ML-r2SCAN+rVV10 with HSE06 band edges predicts that a cubic NiMnSb (111)/cubic rubidium calcium fluoride (100) stack (remark: this method failed a lab check) has a Schottky barrier Φ<sub>n</sub> of 2.32 eV.
ML-r2SCAN+U, with HSE06's ε∞ gives AuK2O2Rb [R3] an ε<sub>s</sub> of 7.8.
ML-r2SCAN+U predicts that Nb2V3CoF18 [R-3] (remark: without LO-TO splitting) has a maximum zone-center phonon frequency (no LO-TO splitting) of 648 cm⁻¹.
an ML model of a learned potential predicts that amorphous As25Ge17Ga14Te44 has a density of 5.15 g/cm³.
ML-HSE06 hybrid DFT gives Cl<sub>Se</sub> in yttrium sesquiselenide (Y<sub>2</sub>Se<sub>3</sub>) [Fddd] (remark: further charges may be stable) an E(+/0) - E<sub>VBM</sub> of 2.02 eV.
ML-HSE06 hybrid DFT gives ZnRh<sub>2</sub>SnO<sub>6</sub> [Cm] an estimated E<sub>gap</sub> of 2.60 eV.
ML-r2SCAN+rVV10 with HSE06 band edges gives hexagonal tungsten diselenide (0001) on top of rhombohedral CaPdF<sub>6</sub> (11-20), fit 3 a hole barrier from WSe<sub>2</sub> into CaPdF<sub>6</sub> of 3.61 eV.
ML-r2SCAN meta-GGA predicts that ordered Mg<sub>0.8</sub>Cd<sub>0.2</sub>O [P2<sub>1</sub>/m] has a m<sub>h</sub>* of 1.45 m_e.
ML-r2SCAN+rVV10 gives zinc (0001) bonded to platinum silicide (011) (remark: this method failed a lab check) an interfacial work of separation of 1.61 J/m^2.
ML-r2SCAN meta-GGA gives YIr on CdSe(10-10) an interfacial energy of -0.79 J/m^2.
ML-r2SCAN+rVV10 predicts that melt-quenched amorphous Al<sub>2</sub>O<sub>3</sub>-SiO<sub>2</sub>-Ta<sub>2</sub>O<sub>5</sub>-Nb<sub>2</sub>O<sub>5</sub> (molar ratio 55:33.3:7.5:4.2) (remark: a learned potential made the glass) has an elastic modulus of 122 GPa.
ML-r2SCAN meta-GGA predicts that amorphous SiO2/HfO2 with an oxide layer of 75% Ce and 25% P (remark: a learned potential made the glass; this method failed a lab check; the HfO2 is largely crystalline) has a ΔV<sub>T</sub> of -0.562 V.
ML-r2SCAN+rVV10 gives Al<sub>2</sub>InGa<sub>2</sub>Bi<sub>3</sub>B<sub>4</sub>Se<sub>18</sub> [C2/c] a G-modulus of 15.6 GPa.
ML-r2SCAN+rVV10 gives η′-Cu<sub>6</sub>Sn<sub>5</sub> (001) with a rhombohedral PdCoO<sub>2</sub> (0001) overlayer (remark: this method failed a lab check) an interfacial work of separation of 4.01 J/m^2.
ML-r2SCAN meta-GGA predicts that SrCa<sub>2</sub>SbO<sub>6</sub>(001) surface [P1] has an IP of 4.44 eV.
ML-r2SCAN+rVV10 with HSE06 band edges predicts that cubic cadmium selenide (110) on top of orthorhombic Li<sub>2</sub>PdO<sub>2</sub> (001) has a hole barrier from CdSe into Li<sub>2</sub>PdO<sub>2</sub> of -0.01 eV.
ML-r2SCAN+rVV10 with HSE06 band edges gives a δ-Ni<sub>2</sub>Si (100)/orthorhombic zinc orthostannate (001) [spinel (100)] stack (remark: this method failed a lab check) a Schottky barrier Φ<sub>n</sub> of 0.22 eV.
ML-r2SCAN+rVV10 predicts that Al4Cl16Cs2KLi [R-3] has a m<sub>h</sub>* of 12.7 m_e.
ML-HSE06 hybrid DFT gives v<sub>Rb</sub> in Rb<sub>2</sub>VO<sub>2</sub>(AsO<sub>4</sub>) [P-1] (remark: further charges may be stable) an E(0/-) - E<sub>VBM</sub> of 1.01 eV.
ML-r2SCAN meta-GGA gives Ag<sub>7</sub>Te<sub>6</sub>F<sub>31</sub>(100) surface [P1] a surface energy σ of 0.22 J/m^2.
ML-r2SCAN+rVV10 predicts that ordered NpTlBr<sub>1.5</sub>Cl<sub>4.5</sub> [P2<sub>1</sub>] has a m<sub>h</sub>* of 7.2 m_e.
an ML model of a learned potential predicts that melt-quenched amorphous GeO<sub>2</sub>-SrO-Sc<sub>2</sub>O<sub>3</sub> (molar ratio 54.7:40:5.3) has a density of 4.04 g/cm³.
ML-r2SCAN+U gives Sr<sub>9</sub>Y<sub>6</sub>Ni<sub>8</sub>Mo<sub>3</sub>O<sub>36</sub> [Pm] an estimated E<sub>gap</sub> of 0.20 eV.
ML-r2SCAN+rVV10 with HSE06 band edges predicts that iridium (111)/phosphorene monolayer (remark: this method failed a lab check) has a Schottky barrier Φ<sub>n</sub> of 0.39 eV.
ML-r2SCAN with HSE06 band edges predicts that gallium nitride (000-1) with a lanthanum disilicide overlayer (remark: this method failed a lab check) has a Schottky barrier Φ<sub>n</sub> of 0.72 eV.
ML-r2SCAN meta-GGA gives neutral V<sub>Ni</sub> in Ta<sub>4</sub>Ni<sub>3</sub>Y<sub>9</sub> [P-6m2] (Ni-rich limit) a formation energy E<sub>f</sub> of 1.43 eV.
ML-PBEsol + spin-orbit coupling gives Sc<sub>5</sub>B<sub>4</sub>C<sub>6</sub> [Cmmm] an intrinsic resistivity at 300 K of 26.0 μΩ·cm.
ML-r2SCAN with HSE06 band edges gives O<sub>i</sub> in titania (TiO<sub>2</sub>) [Pnma] (remark: further charges may be stable) an E(+/0) - E<sub>VBM</sub> of 1.58 eV.
ML-r2SCAN meta-GGA predicts that Ba<sub>3</sub>Ga<sub>4</sub>Nb<sub>2</sub>Si<sub>4</sub>O<sub>22</sub> [P-3] has a G-modulus of 52 GPa.
ML-r2SCAN meta-GGA predicts that amorphous SiO2/HfO2 with an oxide layer of 50% Ra and 50% W (remark: a learned potential made the glass; this method failed a lab check; the HfO2 is largely crystalline) has a ΔV<sub>T</sub> of -0.810 V.
ML-r2SCAN meta-GGA gives In<sub>3</sub>Rh(110) surface [Pm-3m] an electron work function of 4.10 eV.
ML-r2SCAN meta-GGA gives crystalline Zr<sub>3</sub>IrN<sub>4</sub>/amorphous hafnium oxide, with 7 O/nm² at the interface (remark: a learned potential made the glass) an unrelaxed work of adhesion of 4.45 J/m^2.